Estimates for ideal, clean interfaces

Sr2Sn(001)/InGaN2(010) [wurtzite (10-10)] was studied in ML-predicted r2SCAN+rVV10, where its W_sep equals 1.79 J/m². W5Si3(100)/CdO(100) was studied in ML-predicted r2SCAN+rVV10 (remark: this method failed a lab check: work of separation), where its W_sep equals 2.48 J/m². Within ML-predicted r2SCAN+rVV10, I4/mmm WSi2(001) on R-3m Bi2GeTe4(0001) (remark: this method failed a lab check: work of separation) is found to have a W_sep of 0.63 J/m². Ti2GaN(10-10)/LuNiSb(110) was studied in ML-predicted r2SCAN+rVV10 (remark: this method failed a lab check: work of separation), where its W_sep equals 1.58 J/m². Within ML-predicted r2SCAN+rVV10, P-6m2 TaN(10-11) on P63/mmc Ti2GaN(0001) is found to have a W_sep of 4.33 J/m². P63/mmc Zn(0001) on P6322 Ni3N(10-11) was studied in ML-predicted r2SCAN+rVV10, where its W_sep equals 3.69 J/m². Within ML-predicted r2SCAN+rVV10, Th(111)/PbI2(0001) [4H polytype] (remark: this method failed a lab check: work of separation) is found to have a W_sep of 0.78 J/m². Within ML-predicted r2SCAN+rVV10, Pt2Si(101)/Cu2GeTe3(121) is found to have a W_sep of 1.35 J/m². Mo2N(001)/BaMg2Bi2(0001) was studied in ML-predicted r2SCAN+rVV10 (remark: this method failed a lab check: work of separation), where its W_sep equals 1.41 J/m². K(100)/La4Ti3O12(10-14) was studied in ML-predicted r2SCAN+rVV10 (remark: this method failed a lab check: work of separation), where its W_sep equals 0.7 J/m². P63mc CdSe(0001)A on P63/mmc WS2(0001) was studied in ML-predicted r2SCAN+rVV10, where its W_sep equals 0.24 J/m². MnPt(101)/Ca(100) was studied in ML-predicted r2SCAN+rVV10, where its W_sep equals 2.29 J/m².